Machine-learning estimates, not calculations

A complex of a V_O vacancy and a sodium atom at an interstitial site in monoclinic HfO2 was studied in surrogate HSE06 (remark: shallow levels aren't counted), where its +3/+1 ionization level above the VBM equals 3.44 eV.
Within estimated HSE06, Ge on Si's site next to S on C's site in β-SiC is found to have a neutral complex dissociation energy of -0.09 eV.
A complex of Sn occupying one Al site and the As_N substitutional defect at nearest-neighbour separation in wurtzite AlN was studied in surrogate HSE06, where its fixed-charge binding energy (q = -1) equals 0.69 eV.